Estimates from a network trained on simulations for real and hypothetical materials (not calculations):

Task: estimate the ML-r2SCAN+rVV10 result for C13H16F3NO (P-1).
Answer: energy offset between the first and second valence bands 0.029 eV

Task: estimate the ML-r²SCAN result for Sr4PdO6 (R-3c).
Answer: energy offset between the first and second valence bands 0.010 eV